ML-r2SCAN+rVV10 predicts that Li3In12Bi3Se16S8 in Amm2, orthorhombic (at a temperature of 300 K) has an isotopically pure lattice thermal conductivity of 1.02 W/(m K).

ML-r²SCAN predicts that double perovskite La2NiIrO6 has a shear modulus of 56 GPa.

ML-PBEsol gives La3Hf2B17C4 in Cmcm a phonon-limited resistivity at 300 K of 18.1 μΩ cm.

ML-HSE06+SOC gives ZnSe0.75Te0.25/Al0.0625Ga0.9375As0.75Sb0.25 on GaAs(001) (remark: this method failed a lab check) a hole barrier from the first layer into the second of -0.81 eV.

ML-r²SCAN gives the RhSb/c-BN(001) interface an interface energy of 5.01 J/m².

ML-r²SCAN predicts that the ErAu/3C-SiC(110) interface has an interface energy of 1.85 J/m².

ML-r2SCAN+rVV10 gives In2PtBr4O2 in Fmmm, orthorhombic a mean electron effective mass of 0.53 m_e.

an ML model of a dielectric-dependent hybrid+SOC gives an YxBi1−xScO3 (x = 0.5)/Sr0.5Pb0.5Hf0.5Ti0.5O3 heterostructure, coherently strained to (001)-oriented Sr0.5Pb0.5Hf0.5Ti0.5O3 (remark: this method failed a lab check) an electron barrier from the first layer into the second of -0.82 eV.

ML-r²SCAN gives Rb2Tl2BF8 in P321, trigonal a predicted band gap of 0.53 eV.

ML-r²SCAN gives a-Nb0.49Ge0.26Ti0.19Si0.06O2.245 (remark: a learned potential made the glass) a static dielectric constant of 15.5.

ML-r²SCAN predicts that nitrogen in molybdenum at 700 K has a free energy of segregation to grain boundaries of -2.12 eV.

ML-r2SCAN+rVV10 predicts that amorphous Si80Al20 oxynitride with 66% N (remark: a learned potential made the glass) has a density of 2.92 g/cm³.

ML-r²SCAN gives AgVO2(SeO3) in Pbcm a mean electron effective mass of 2.8 m_e.

ML-HSE06 predicts that LaCu3Te3(10-14) surface in R-3, rhombohedral (from the bulk band edges) has an ionization energy of 4.64 eV.

ML-r²SCAN gives SrOs2Si2 in I4/mmm, tetragonal a plasma frequency of 3.44 eV.

ML-HSE06+SOC gives In0.75Al0.25As0.5P0.5/Al0.3125Ga0.6875Sb on InAs(110) (remark: this method failed a lab check) an electron barrier from the first layer into the second of 0.83 eV.